Surrogate-model predictions

ML-predicted HSE06 gives As in place of one Ge atom next to a missing Si atom in zinc-blende SiGe in F-43m (an ordered alloy) (remark: shallow levels aren't counted) a CBM-referenced depth of ε(-2/-3) of 0.01 eV.
estimated HSE06 predicts that a complex of silver in place of one hafnium atom and an O_Zr substitution in HfZrO4 in Pc (an ordered alloy) has a binding energy of the neutral pair of 1.86 eV.
ML-estimated HSE06 gives Br on O's site next to Mg on Sc's site in C-type Sc2O3 a binding energy (positive if they attract) (Br_O(-1) + Mg_Sc(-1) → Br_O–Mg_Sc(-2)) of 0.32 eV.
ML-estimated HSE06 predicts that a vacancy on the carbon site paired with a nitrogen interstitial in diamond (remark: shallow levels aren't counted) has an energy of the +2/+1 transition above the valence band top of 0.23 eV.
estimated HSE06 predicts that a single C atom replacing O and the O vacancy on neighbouring sites in MgO in Fm-3m has a neutral-state association energy of 1.41 eV.
ML-HSE06 gives a complex of phosphorus replacing an aluminum atom and tantalum in place of one aluminum atom in w-AlN (remark: shallow levels aren't counted) an energy of the 0/-1 transition above the valence band top of 4.61 eV.
ML-HSE06 predicts that a complex of the Mg_Ga substitutional defect and Sr occupying one Ga site at nearest-neighbour separation in zinc-blende GaAs in F-43m has a stabilization energy of the pair in Mg_Ga(-1) + Sr_Ga(+1) + h⁺ → Mg_Ga–Sr_Ga(+1) of 0.38 eV.
estimated r2SCAN predicts that interstitial Lu atoms with charge +3 in zinc-blende ZnS has a kinetic barrier to long-range diffusion of 1.35 eV.